# Output of a DFT surrogate

compound	symmetry	functional	electron effective mass [m_e]
Li2BaPbO4	I-42m, no. 121	ML-r2SCAN	0.49